Estimated by a model fitted to DFT

At the surrogate r2SCAN+rVV10 level, Pm-3m ScAl3(110) on R-3m B13C2(0001) shows an interfacial work of separation of 3.48 J/m2.

At the surrogate r2SCAN+rVV10 level, an orthorhombic BaAg2(011)/orthorhombic RbO(001) stack (remark: this method failed a lab check: work of separation) shows an interfacial work of separation of 0.26 J/m2.